# Approximate values from a learned model for possibly hypothetical materials

[ML-DFT-HSE06] TmAsS in Pnma (remark: 4f levels left out): estimated bandgap = 0.04 eV
[ML-DFT-r2SCAN] AgCd2AlS4 in Pmn2_1 (remark: without LO-TO splitting): highest-frequency Γ mode without LO–TO splitting = 435 1/cm
[ML-DFT-HSE06] Mg5NiO6 in C2/m, (10-1) face, from the bulk band edges: VBM depth below vacuum = 5.78 eV
[ML-r2SCAN with HSE06 band edges] ErGa3 on a GaN(000-1) substrate (remark: this method failed a lab check; 4f levels left out): Schottky barrier to the conduction band = 0.87 eV
[ML-r2SCAN and r2SCAN+rVV10] Cu2MgGeTe4 in I-42m: low-frequency dielectric constant = 13.7
[ML-r2SCAN+rVV10] AlGaO3 in P6_3/mmc, neutral O monovacancy (VO), oxygen-rich environment: formation energy E_f = 5.78 eV
[ML-r2SCAN+rVV10 with HSE06 band edges] P63/mmc Ti3Al(0001) on R-3 In6WO12(0001) (remark: this method failed a lab check): Schottky barrier to the conduction band = -0.07 eV
[an ML model of the study of adsorption in HSE06+D4 (starting from r2SCAN's structures)] IrZn2Sb in R-3m, (01-12) face: HSE06+D4 adsorption energy of hydrogen = -0.51 eV